Estimates, from a fitted model

Columns: ML-estimated formation enthalpy [eV atom⁻¹]; ML-estimated Debye temperature [K]; ML-estimated thermal conductivity [W/(m K)]; ML-estimated highest zone-centre phonon frequency [cm⁻¹]
CaSbF7: -3.00 282 2.7 670
BiS0.3Se0.7I: -0.37 130 0.58 250
AgCeS2: -1.61 240 1.1 250
Bi4H2Se5: -0.21 155 0.73 950
AuV: -0.07 283 23 230
Fe2Nd2Rb4I2O7: -2.26 233 1.8 670
Y2Tm3N5: -2.02 518 7.0 480
SiBi2: 0.04 138 11 310
Si4Ag17: 0.04 224 47 240
AgHS [Cmcm]: -0.10 170 0.77 2000
PtI2: -0.16 120 2.5 190
IrNdRb3Br9: -1.65 126 0.40 220
Au0.36Rh0.64Se2: -0.36 213 2.2 260
InCs3N2: -0.15 129 1.1 510
SbClOF8: -1.51 171 1.0 1100
Ga6Ca: -0.27 278 21 250
SnRh2Ti: -0.78 343 6.1 240
Rh4Cu [I4/mmm]: 0.03 437 78 240
Fe23Gd6: -0.07 330 13 300
Cd4P2O9 [P2_1/c]: -2.05 336 3.0 1100
Y2BaH8: -0.63 418 3.4 1400
LiSb: -0.44 217 6.8 280
FeC2N2: 0.24 327 6.1 2200
Mo3Nd [Pm-3n]: 0.12 300 22 290